{"formula": "Cu(111)/BP(110) (zinc blende type)", "xc": "ML-r2SCAN+rVV10 with HSE06 band edges", "n-type SBH [eV]": 1.29}
{"formula": "SrPd₂In", "sg": "#59", "case": "(201)-oriented surface", "xc": "ML-RPBE", "RPBE-calculated hydrogen adsorption energy ΔE_H* [eV]": -0.28}